Values estimated by a neural network for possibly hypothetical materials

Q: What does ML-HSE06 + spin-orbit coupling give for the AlxGa1−xSb (x = 0.625)/GaSb heterojunction on In0.125Al0.875Sb(001) (remark: this method failed a lab check)?
A: The conduction band offset of GaSb with respect to Al0.625Ga0.375Sb is -0.53 eV.

Task: estimate the ML-r2SCAN meta-GGA result for Gd2TiCrO8 (gadolinium titanium chromium oxide) (space group I-4, no. 82).
Answer: me* 3.5 m0